{"compound": "Hf₃RhPt₂In₂Al", "space_group": "I-4m2", "method": "ML-r2SCAN", "hydrostatic bulk modulus [GPa]": 157}
{"compound": "Pt₄GaGe₃", "space_group": "R3", "method": "ML-r2SCAN", "hydrostatic bulk modulus [GPa]": 158}
{"compound": "Ca₅Ga₂Ge", "space_group": "I4/mcm", "method": "ML-r2SCAN", "hydrostatic bulk modulus [GPa]": 36}
{"compound": "Cu₆PtGeS₈", "space_group": "F-43m", "method": "ML-r2SCAN", "hydrostatic bulk modulus [GPa]": 91}